Estimates, from a fitted model

Specification: ML-estimated Young's modulus of Au3Zn4, 73 GPa
Specification: ML-estimated transverse velocity of Er2Ni12Ge7, 2.70 km/sec
Specification: ML-estimated high-frequency dielectric constant of rhombohedral SbN (R3m), 14.4
Specification: ML-estimated band gap of Hg2Br2CN2, 3.3 electron volts
Specification: ML-estimated band gap of Ba4MoN4, 0.21 electron volts
Specification: ML-estimated bulk modulus of BaLi3.59Cd9.41, 39.1 GPa
Specification: ML-estimated coefficient of thermal conductivity of CsCaBeF5, 0.0140 W/(cm K)
Specification: ML-estimated atomic volume of ZnHg(OZrN)4, 12.83 Å³ per atom
Specification: ML-estimated θ_D of orthorhombic OsIn2 (Pnnm), 260 kelvin
Specification: ML-estimated high-frequency dielectric constant of MgCdSi2P4, 8.5
Specification: ML-estimated bulk modulus of CsMn2Tl2Br7, 14.5 GPa
Specification: ML-estimated atomic volume of HfSe6Cl6, 28.3 Å³ per atom
Specification: ML-estimated atomic volume of NaC4SO3F9, 13.54 Å³ per atom
Specification: ML-estimated rigidity modulus of Bi2Se, 17.3 gigapascals
Specification: ML-estimated band gap of orthorhombic CsAgSe (Pnma), 0.66 electron volts
Specification: ML-estimated c lattice parameter of hexagonal Y6Bi2Os (P-62m), 3.693 Å